tetragonal Al$_{3}$CuP$_{2}$Se$_{2}$ in P$\bar{4}$m2, Co at the Cu position
functional: ML-r²SCAN with HSE06 band edges
remark: further charges may be stable
transition level above valence band (+1/0): 1.0 eV

RuMo2Se4 in P-1, interstitial H
functional: ML-DD-RSH-CAM
remark: further charges may be stable
transition level above valence band (+1/0): 0.8 eV

monoclinic C$_{10}$H$_{18}$ in P2$_{1}$/c, H self-interstitial
functional: ML-HSE06
remark: further charges may be stable
transition level above valence band (+1/0): 2.9 eV

rhombohedral YLa$_{3}$O$_{6}$ in R$\bar{3}$, Ga at the Y position
functional: ML-r²SCAN with HSE06 band edges
remark: further charges may be stable
transition level above valence band (+1/0): 0.9 eV

tetragonal ordered In$_{0.5}$Ga$_{0.5}$P in I$\bar{4}$2d, Cr at the Ga position
functional: ML-DD-RSH-CAM
remark: further charges may be stable
transition level above valence band (+1/0): 0.2 eV

orthorhombic ordered Ba$_{1.5}$Sr$_{1.5}$MoO$_{6}$ in Pmmm, Sr self-interstitial
functional: ML-DD-RSH-CAM
remark: further charges may be stable
transition level above valence band (+1/0): 4.2 eV

monoclinic Li$_{2}$Se (lithium selenide) in C2/m, Li vacancy
functional: ML-r²SCAN+rVV10 with HSE06 band edges
remark: further charges may be stable
transition level above valence band (+1/0): 0.4 eV

ZrF4 in P21/c, V on Zr's site
functional: ML-r²SCAN with HSE06 band edges
remark: further charges may be stable
transition level above valence band (+1/0): 2.8 eV

tetragonal WLi$_{2}$S$_{4}$ in P$\bar{4}$2m, H at an interstitial site
functional: ML-HSE06
remark: further charges may be stable
transition level above valence band (+1/0): 1.7 eV

HfGe6N8 in P1, F on N's site
functional: ML-r²SCAN with HSE06 band edges
remark: further charges may be stable
transition level above valence band (+1/0): 1.3 eV

monoclinic Ti$_{3}$Pb$_{2}$O$_{8}$ in C2/m, Ni at the Ti position
functional: ML-HSE06
remark: further charges may be stable
transition level above valence band (+1/0): 0.0 eV

orthorhombic WIn$_{2}$O$_{5}$ in Cmcm, Cu at an interstitial site
functional: ML-r²SCAN with HSE06 band edges
remark: further charges may be stable
transition level above valence band (+1/0): 1.4 eV

cubic Sc$_{2}$ZnS$_{4}$ in Fd$\bar{3}$m, Fe at the Sc position
functional: ML-DD-RSH-CAM
remark: further charges may be stable
transition level above valence band (+1/0): 0.0 eV

rhombohedral InCsO$_{2}$ in R$\bar{3}$m, H at an interstitial site
functional: ML-HSE06
remark: further charges may be stable
transition level above valence band (+1/0): 3.2 eV

triclinic Ag$_{2}$W$_{2}$O$_{7}$ (silver ditungstate) in P$\bar{1}$, Sr at the Ag position
functional: ML-HSE06
remark: further charges may be stable
transition level above valence band (+1/0): 2.6 eV

monoclinic YOF (yttrium oxyfluoride) in P2$_{1}$/c, S at the F position
functional: ML-r²SCAN with HSE06 band edges
remark: further charges may be stable
transition level above valence band (+1/0): 1.7 eV

trigonal CdS (cadmium sulfide) in P3m1, S self-interstitial
functional: ML-HSE06
remark: further charges may be stable
transition level above valence band (+1/0): 0.6 eV

Cd2GeSiP4 in I-4, Fe on Cd's site
functional: ML-r²SCAN with HSE06 band edges
remark: further charges may be stable
transition level above valence band (+1/0): 0.2 eV

orthorhombic CdK$_{2}$O$_{2}$ in Pbcn, Cl at the O position
functional: ML-HSE06
remark: further charges may be stable
transition level above valence band (+1/0): 2.6 eV

orthorhombic AsScO$_{4}$ in Cmmm, As self-interstitial
functional: ML-r²SCAN with HSE06 band edges
remark: further charges may be stable
transition level above valence band (+1/0): 2.9 eV

β-zirconium nitride bromide, Al at the Zr position
functional: ML-DD-RSH-CAM
remark: further charges may be stable
transition level above valence band (+1/0): 0.5 eV

PtO2 in P21/c, Pt vacancy
functional: ML-HSE06
remark: further charges may be stable
transition level above valence band (+1/0): 0.4 eV

tetragonal Al$_{2}$BiSe$_{4}$ in P4/nnc, Er at the Se position
functional: ML-HSE06
remark: further charges may be stable; 4f levels left out
transition level above valence band (+1/0): 1.8 eV

triclinic Sc$_{4}$Si$_{3}$O$_{12}$ in P1, Sc vacancy
functional: ML-HSE06
remark: further charges may be stable
transition level above valence band (+1/0): 1.2 eV

rhombohedral AlF$_{3}$ (aluminum fluoride) in R$\bar{3}$c, In at an interstitial site
functional: ML-r²SCAN with HSE06 band edges
remark: further charges may be stable
transition level above valence band (+1/0): 8.2 eV

monoclinic WLu$_{2}$O$_{6}$ in P2/c, O vacancy
functional: ML-r²SCAN with HSE06 band edges
remark: further charges may be stable
transition level above valence band (+1/0): 3.8 eV

trigonal SrBa$_{3}$As$_{6}$O$_{19}$ in P3m1, O vacancy
functional: ML-DD-RSH-CAM
remark: further charges may be stable
transition level above valence band (+1/0): 3.7 eV

triclinic Th$_{3}$Ca$_{5}$O$_{11}$ in P$\bar{1}$, O self-interstitial
functional: ML-r²SCAN with HSE06 band edges
remark: further charges may be stable
transition level above valence band (+1/0): 0.6 eV

PtS2 in R-3m, F on S's site
functional: ML-HSE06
remark: further charges may be stable
transition level above valence band (+1/0): 1.0 eV

tetragonal Ga$_{2}$GeSe in I$\bar{4}$2d, Si at the Ga position
functional: ML-HSE06
remark: further charges may be stable
transition level above valence band (+1/0): 1.2 eV

monoclinic PtN$_{2}$S$_{2}$ in C2/m, H at an interstitial site
functional: ML-DD-RSH-CAM
remark: further charges may be stable
transition level above valence band (+1/0): 1.7 eV

Cs2PbSi in I-4c2, Si vacancy
functional: ML-HSE06
remark: further charges may be stable
transition level above valence band (+1/0): 0.6 eV